Estimates for ideal, clean interfaces

ML-estimated r2SCAN+rVV10 run on ErAs(100) (Fm3̄m) on a Ti₃InN(100) (Pm3̄m) substrate finished: work of separation = 2.86 J/m²
ML-estimated r2SCAN+rVV10 run on Co₂AlSi₂(112̄0) (P3̄m1) on a NdGa₂(101̄1) (P6/mmm) substrate finished: work of separation = 2.48 J/m²
ML-estimated r2SCAN+rVV10 run on Fd-3m Si(110) on Pm-3m Na3OCl(110) finished: work of separation = 1.24 J/m²
ML-estimated r2SCAN+rVV10 run on Im-3m V(100) on P63/mmc Cd(0001) finished: work of separation = 2.31 J/m²